Values estimated by a neural network for real and hypothetical materials (not calculations):

With ML-r2SCAN+rVV10 with HSE06 band edges, we obtain for Sn on the In site (SnIn) in In4As3P (P-43m) (under the most favorable growth conditions for the defect) (remark: further charges may be stable) a formation energy at the VBM for charge state 0 of 0.1 eV.

With ML-r2SCAN with HSE06 band edges, we obtain for a Mg vacancy (VMg) in magnesium selenide (MgSe) (Fm-3m) (under the most favorable growth conditions for the defect) (remark: further charges may be stable) a formation energy at the VBM for charge state 0 of 2.1 eV.

Calculations on Pt on Sb's site in Ga2SbP (P-4m2) (in the growth that favours it most) with ML-r2SCAN+rVV10 with HSE06 band edges (remark: further charges may be stable) yield a formation energy at the VBM for charge state 0 of 1.8 eV.

With ML-r2SCAN with HSE06 band edges, we obtain for N on O's site in Tl2Bi2(SeO3)3F2 (Cm) (in the growth that favours it most) (remark: further charges may be stable) a formation energy at the VBM for charge state 0 of 4.1 eV.

With ML-r2SCAN+rVV10 with HSE06 band edges, we obtain for Ba on K's site in K2LiInP2 (Cmce) (in the growth that favours it most) (remark: further charges may be stable) a formation energy at the VBM for charge state 0 of 1.2 eV.

With ML-r2SCAN with HSE06 band edges, we obtain for Ge on P's site in InSiP3 (Pnma) (in the growth that favours it most) (remark: further charges may be stable) a formation energy at the VBM for charge state 0 of 0.8 eV.

With ML-r2SCAN+rVV10 with HSE06 band edges, we obtain for Ni on the Ga site (NiGa) in Ag2GaAlSe4 (I-4) (under the most favorable growth conditions for the defect) (remark: further charges may be stable) a formation energy at the VBM for charge state 0 of 0.8 eV.

Calculations on Fe on the Ge site (FeGe) in Cu2CdGeSe2S2 (C2) (under the most favorable growth conditions for the defect) with ML-r2SCAN with HSE06 band edges (remark: further charges may be stable) yield a formation energy at the VBM for charge state 0 of 1.0 eV.

Calculations on Al on the Si site (AlSi) in cesium monosilicide (CsSi) (P-43n) (under the most favorable growth conditions for the defect) with ML-r2SCAN with HSE06 band edges (remark: further charges may be stable) yield a formation energy at the VBM for charge state 0 of 1.0 eV.

With ML-r2SCAN with HSE06 band edges, we obtain for Li on the Sr site (LiSr) in Sr2Si2As3P (C2) (under the most favorable growth conditions for the defect) (remark: further charges may be stable) a formation energy at the VBM for charge state 0 of 1.2 eV.

Calculations on an interstitial H atom (H_i) in SrLa2PtO5 (P4/mbm) (under the most favorable growth conditions for the defect) with ML-r2SCAN with HSE06 band edges (remark: further charges may be stable) yield a formation energy at the VBM for charge state 0 of 2.5 eV.

With ML-r2SCAN with HSE06 band edges, we obtain for S on the F site (SF) in Ba2Ca3F10 (C2/m) (under the most favorable growth conditions for the defect) (remark: further charges may be stable) a formation energy at the VBM for charge state 0 of 3.0 eV.

Calculations on Ga on the Al site (GaAl) in In3AlO6 (Ia-3) (under the most favorable growth conditions for the defect) with ML-r2SCAN with HSE06 band edges (remark: further charges may be stable) yield a formation energy at the VBM for charge state 0 of 0.1 eV.

With ML-r2SCAN with HSE06 band edges, we obtain for a Zn-on-Na antisite defect (ZnNa) in NaZnAlF6 (P-31c) (under the most favorable growth conditions for the defect) (remark: further charges may be stable) a formation energy at the VBM for charge state 0 of 2.5 eV.

With ML-r2SCAN with HSE06 band edges, we obtain for Fe on the Ca site (FeCa) in CaBi2PdO6 (R3) (under the most favorable growth conditions for the defect) (remark: further charges may be stable) a formation energy at the VBM for charge state 0 of 0.6 eV.

Calculations on S on the N site (SN) in thorium nitride bromide (ThNBr) (P4/nmm) (under the most favorable growth conditions for the defect) with ML-r2SCAN+rVV10 with HSE06 band edges (remark: further charges may be stable) yield a formation energy at the VBM for charge state 0 of 2.8 eV.

With ML-r2SCAN with HSE06 band edges, we obtain for a Nb interstitial (Nb_i) in lanthanum orthoniobate (LaNbO4) (C2/c) (under the most favorable growth conditions for the defect) (remark: further charges may be stable) a formation energy at the VBM for charge state 0 of 3.0 eV.

Calculations on a K-on-Cs antisite defect (KCs) in Cs2K2Na2SbAs (C2/c) (under the most favorable growth conditions for the defect) with ML-r2SCAN+rVV10 with HSE06 band edges (remark: further charges may be stable) yield a formation energy at the VBM for charge state 0 of 0.1 eV.

With ML-r2SCAN+rVV10 with HSE06 band edges, we obtain for a S vacancy (VS) in LiCuMgSnS4 (Pc) (under the most favorable growth conditions for the defect) (remark: further charges may be stable) a formation energy at the VBM for charge state 0 of 1.3 eV.

Calculations on As on Sb's site in AlSb (F-43m) (in the growth that favours it most) with ML-r2SCAN+rVV10 with HSE06 band edges (remark: further charges may be stable) yield a formation energy at the VBM for charge state 0 of 0.1 eV.

Calculations on a Te interstitial (Te_i) in ZnLa2Te4 (I-4) (under the most favorable growth conditions for the defect) with ML-r2SCAN+rVV10 with HSE06 band edges (remark: further charges may be stable) yield a formation energy at the VBM for charge state 0 of 1.8 eV.

With ML-r2SCAN+rVV10 with HSE06 band edges, we obtain for F on the Te site (FTe) in Ag2Al2TeSe3 (C2) (under the most favorable growth conditions for the defect) (remark: further charges may be stable) a formation energy at the VBM for charge state 0 of 2.7 eV.

Calculations on a Te vacancy (VTe) in AsGaTe (Cm) (under the most favorable growth conditions for the defect) with ML-r2SCAN+rVV10 with HSE06 band edges (remark: further charges may be stable) yield a formation energy at the VBM for charge state 0 of 1.6 eV.

Calculations on Tb on Al's site in AlGaS3 (Cmc21) (in the growth that favours it most) with ML-r2SCAN+rVV10 with HSE06 band edges (remark: further charges may be stable) yield a formation energy at the VBM for charge state 0 of 1.0 eV.